Learned estimates of DFT results for possibly hypothetical materials

## trigonal Ra3P2S8 (space group P-3m1, trigonal)
ML-r²SCAN and r²SCAN+rVV10 results
high-frequency dielectric constant: 4.6

## cubic Rb3HoSe3 (space group Im-3, cubic)
ML-hybrid DFT (HSE06) results
high-frequency dielectric constant: 3.4

## trigonal K2SiSb2Se6 (space group P32, trigonal)
ML-hybrid DFT (HSE06) results
high-frequency dielectric constant: 5.9

## triclinic Na2Zn(NH2)4 (space group P-1, triclinic)
ML-DFT (r2SCAN) results
high-frequency dielectric constant: 2.6